Estimated by a model fitted to DFT

When an iron–antimony defect pair (Fe<sub>Si</sub>–Sb<sub>Si</sub>) in low quartz (SiO<sub>2</sub>) is calculated with ML-HSE06, the association energy (energy released on pairing) for Fermi level at the conduction band minimum is -0.48 eV.
When a lanthanum–beryllium defect pair (La<sub>W</sub>–Be<sub>i</sub>) in 2H-WSe<sub>2</sub> (P6<sub>3</sub>/mmc, No. 194) is calculated with surrogate HSE06, the association energy (energy released on pairing) for (La<sub>W</sub>-Be<sub>i</sub>)<sup>0</sup> from La<sub>W</sub><sup>-</sup> + Be<sub>i</sub><sup>+</sup> is 1.5 eV.
When a tungsten–zinc defect pair (W<sub>Ga</sub>–Zn<sub>Ga</sub>) in GaAs is calculated with ML-HSE06, the association energy (energy released on pairing) for neutral pair from neutral constituents is 1.34 eV.
When an arsenic–manganese defect pair (As<sub>Ge</sub>–Mn<sub>i</sub>) in argutite (GeO<sub>2</sub>) is calculated with ML-predicted HSE06, the association energy (energy released on pairing) for neutral pair from neutral constituents is 1.08 eV.
When a phosphorus–strontium defect pair (P<sub>O</sub>–Sr<sub>Ti</sub>) in anatase (TiO<sub>2</sub>) is calculated with ML-estimated HSE06, the association energy (energy released on pairing) for neutral pair from neutral constituents is 3.54 eV.
We ran ML-predicted HSE06 on a silicon–nitrogen defect pair (Si<sub>Zr</sub>–N<sub>i</sub>) in monoclinic ZrO<sub>2</sub> and found that its association energy (energy released on pairing) for (Si<sub>Zr</sub>-N<sub>i</sub>)<sup>+</sup> from Si<sub>Zr</sub><sup>0</sup> + N<sub>i</sub><sup>+</sup> is 1.43 eV.
When a sodium–sodium defect pair (Na<sub>Si</sub>–Na<sub>Si</sub>) in beta-Si<sub>3</sub>N<sub>4</sub> is calculated with ML-HSE06, the association energy (energy released on pairing) for (Na<sub>Si</sub>-Na<sub>Si</sub>)<sup>+</sup> from Na<sub>Si</sub><sup>0</sup> + Na<sub>Si</sub><sup>+</sup> is 2.37 eV.
When an iron–silicon defect pair (Fe<sub>Al</sub>–Si<sub>Al</sub>) in alpha-Al<sub>2</sub>O<sub>3</sub> (R-3c, No. 167) is calculated with ML-estimated HSE06, the association energy (energy released on pairing) for (Fe<sub>Al</sub>-Si<sub>Al</sub>)<sup>-</sup> from Fe<sub>Al</sub><sup>2-</sup> + Si<sub>Al</sub><sup>+</sup> is 1.19 eV.